Estimates for ideal, clean interfaces

cubic Laves phase ScNi₂(100)/tetragonal FeF₂(001) interface by ML-estimated r²SCAN+rVV10 (remark: this method failed a lab check: work of separation) → ideal work of separation (W_sep) 3.27 J m⁻²
spinel ZnRh₂O₄(110)/body-centered cubic Ag₃PO₄(110) interface by ML-estimated r²SCAN+rVV10 → ideal work of separation (W_sep) 1.62 J m⁻²
orthorhombic CuSe₂(010)/α-Al(111) interface by ML-estimated r²SCAN+rVV10 → ideal work of separation (W_sep) 1.34 J m⁻²
Pm-3m TaIr3(100) on Fd-3m HfMo2(111) by ML-estimated r²SCAN+rVV10 → ideal work of separation (W_sep) 6.18 J m⁻²
Mg(0001) deposited on CaO(001) by ML-estimated r²SCAN+rVV10 (remark: this method failed a lab check: a work of adhesion's change between two substrates) → separation work 0.47 J m⁻²
cubic ZnTe(110)/tetragonal RbN₃(001) interface by ML-estimated r²SCAN+rVV10 → ideal work of separation (W_sep) 0.51 J m⁻²
P-3c1 Mg4Ta2O9(0001) on P63mc BeO(10-10) by ML-estimated r²SCAN+rVV10 → ideal work of separation (W_sep) 1.49 J m⁻²
tetragonal YB₄(100)/cubic ScPt(111) interface by ML-estimated r²SCAN+rVV10 → ideal work of separation (W_sep) 2.74 J m⁻²
Pm-3m Sc3InN(100) on Pn-3m Cu2O(110) by ML-estimated r²SCAN+rVV10 (remark: this method failed a lab check: work of separation) → ideal work of separation (W_sep) 2.57 J m⁻²
P6/mmm LaGa2(10-12) on P42/mnm RuO2(110) by ML-estimated r²SCAN+rVV10 → ideal work of separation (W_sep) 3.08 J m⁻²
hexagonal Be(0001)/monoclinic Ta₂Se₃(101̄) interface by ML-estimated r²SCAN+rVV10 → ideal work of separation (W_sep) 0.42 J m⁻²
NaCl-type PaN(100)/hexagonal CdSe(101̄0) interface by ML-estimated r²SCAN+rVV10 (remark: this method failed a lab check: work of separation) → ideal work of separation (W_sep) 1.22 J m⁻²
face-centered cubic Pt(111)/cubic GaSb(111)A interface by ML-estimated r²SCAN+rVV10 (remark: this method failed a lab check: work of separation) → ideal work of separation (W_sep) 2.6 J m⁻²
trigonal IrGe₄(0001)/NaCl-type TbTe(100) interface by ML-estimated r²SCAN+rVV10 → ideal work of separation (W_sep) 1.43 J m⁻²
P63/mmc La(0001) on Cmcm ScGe(111) by ML-estimated r²SCAN+rVV10 → ideal work of separation (W_sep) 2.02 J m⁻²
cubic HfRu(111)/B32 LiGa(111) interface by ML-estimated r²SCAN+rVV10 → ideal work of separation (W_sep) 3.51 J m⁻²
hexagonal NbSe₂(0001)/orthorhombic Y₃Ge₅(010) interface by ML-estimated r²SCAN+rVV10 → ideal work of separation (W_sep) 1.12 J m⁻²
tetragonal CuAlS₂(110)/cubic CsAu(110) interface by ML-estimated r²SCAN+rVV10 → ideal work of separation (W_sep) 0.79 J m⁻²
orthorhombic perovskite SrNbO₃(100)/tetragonal ZnSnAs₂(110) interface by ML-estimated r²SCAN+rVV10 (remark: this method failed a lab check: work of separation) → ideal work of separation (W_sep) 1.62 J m⁻²
hexagonal Cd(101̄0)/hexagonal Tc(0001) interface by ML-estimated r²SCAN+rVV10 → ideal work of separation (W_sep) 2.63 J m⁻²
NaCl-type TbTe(100)/cubic antiperovskite Sr₃BiN(110) interface by ML-estimated r²SCAN+rVV10 (remark: this method failed a lab check: work of separation) → ideal work of separation (W_sep) 0.57 J m⁻²
Fm-3m NiSi2(111) on I4/mmm Pt2Si(100) by ML-estimated r²SCAN+rVV10 → ideal work of separation (W_sep) 2.72 J m⁻²
Fm-3m PbS(111) on F-43m AlAs(111)A by ML-estimated r²SCAN+rVV10 → ideal work of separation (W_sep) 0.58 J m⁻²
t-ZrO₂(001)/rhombohedral ZnGeO₃(0001) interface by ML-estimated r²SCAN+rVV10 → ideal work of separation (W_sep) 0.77 J m⁻²
Pm-3m YbIn(100) on R-3m CaCN2(01-12) by ML-estimated r²SCAN+rVV10 (remark: this method failed a lab check: work of separation) → ideal work of separation (W_sep) 0.87 J m⁻²
La(111) deposited on BeO(112̄0) by ML-estimated r²SCAN+rVV10 (remark: this method failed a lab check: a work of adhesion's change between two substrates) → separation work 1.02 J m⁻²
TaN(101̄0) (P6̄m2)/orthorhombic Nb₂B₃(111) interface by ML-estimated r²SCAN+rVV10 → ideal work of separation (W_sep) 1.98 J m⁻²
orthorhombic Hf₃AlN(021)/orthorhombic NiGe(001) interface by ML-estimated r²SCAN+rVV10 → ideal work of separation (W_sep) 3.77 J m⁻²
tetragonal FeGa₃(111)/cubic InAs(111)A interface by ML-estimated r²SCAN+rVV10 → ideal work of separation (W_sep) 1.73 J m⁻²
Sr(001) deposited on MoSi-terminated Mo₃Si(001) by ML-estimated r²SCAN+rVV10 (remark: this method has passed no lab check, and failed one on pairs that react) → separation work 1.92 J m⁻²
P6/mmm LaCu2(0001) on Pm-3m TiIr3(111) by ML-estimated r²SCAN+rVV10 → ideal work of separation (W_sep) 3.62 J m⁻²
face-centered cubic Pb(111)/cubic RbBr(100) interface by ML-estimated r²SCAN+rVV10 (remark: this method failed a lab check: work of separation) → ideal work of separation (W_sep) 0.24 J m⁻²